Approximate values from a learned model for materials that may not exist

formula, space group, method, remark, result
MgNiFe4O8, C2/m, ML-r²SCAN+U, without LO-TO splitting, ω_max(Γ) 693 cm-1
Br1 Ga3 K4 O12 Si3, "P-43n, No. 218", ML-r²SCAN, without LO-TO splitting, ω_max(Γ) 1068 cm-1
inverse perovskite Ti3AlN(100)/orthorhombic InGaN2(100) [wurtzite (11-20)] Schottky contact, -, ML-r²SCAN+rVV10 with HSE06 band edges, this method failed a lab check, Φ_Bn -0.23 eV
interface between a-Ti0.9Si0.1O1.71N0.19 and GaN, -, ML-r²SCAN with hybrid band edges, a learned potential made the glass; this method failed a lab check, conduction-edge offset (Ti0.9Si0.1O1.71N0.19 relative to GaN) 0.59 eV
Ba1 Co1 Mn1 P1 Rh7, "Cm, No. 8", ML-r²SCAN, -, compression modulus 147 GPa
monolayer PtTe2 on Mg(10-10), -, ML-r²SCAN+rVV10, -, energy per unit area to separate the interface into unrelaxed slabs 0.76 J/m²
ordered ZnZr0.25Ti0.75N2, "P3m1, No. 156", ML-r²SCANh, without LO-TO splitting, ω_max(Γ) 747 cm-1
Ni1 Pt2 W1, "Pmmm, No. 47", ML-r²SCAN, -, formation energy from the elements -0.22 eV per atom